Estimates, from a fitted model

Columns: ML-estimated atomic volume [Å³]; ML-estimated melting point [kelvin]
Ba$_{0.85}$Ca$_{0.15}$F$_2$ | 18.29 1500
TlHgSb$_3$S$_6$ | 25.4 780
Co$_3$Fe$_4$Ta$_6$H$_{12}$O$_{30}$ (P2$_1$/c) | 9.69 1200
TeSe$_7$Br$_2$ (Pnma) | 29.3 560
H$_2$C$_6$Br$_2$NbF | 16.14 640
K3Cr2Br9 | 30.0 880
ZnCu$_3$PBrO$_6$ | 13.22 1300
K$_2$Rb$_2$CrC$_8$N$_9$ | 19.76 620
Rb$_2$ZrBr$_6$ | 34.1 1000
Ba$_3$Al$_2$O$_6$ | 16.22 1900
ordered In$_{0.5}$Al$_{1.5}$PbO$_4$ | 14.46 1600
Te$_3$As$_2$C$_{15}$Se$_{15}$ | 24.4 570
K3Al2GaO6 | 14.60 1700
K3Y9Tl2Si3Te24 | 32.1 1200
KAu$_3$Se$_3$Cl$_4$ | 26.3 590
Mo$_{0.9}$Si$_{0.1}$ | 15.12 2500
La$_2$Ni$_2$O$_5$ | 12.35 2000
ZnLa$_2$HPb$_2$O$_9$ | 13.56 1500
LiBa$_3$Ca$_4$V$_7$Cu$_3$O$_{28}$ | 13.79 1600
Ba3SrIrO6 | 16.60 1800
ErAl$_2$Si$_2$ (P$\bar{3}$m1) | 19.76 1400
Ga$_7$H$_5$Br | 16.87 520
Tb$_3$Si$_2$Se$_8$Br | 24.9 1400
LaZr3Pd2 | 22.0 1500
Pr3Mn29Ge4B10 | 12.09 1600
PbCuF4 | 14.03 1000
Be$_3$Fe$_4$Ge$_3$O$_{12}$S | 12.54 1700
Li$_3$AlAs$_2$ | 17.77 1400
SnIrS | 18.49 1600
Eu$_2$MgS$_4$ | 23.4 1600
LiC$_5$O$_4$V$_2$H$_6$Cl | 11.30 740
YH$_9$S$_2$O$_{12}$ | 10.21 560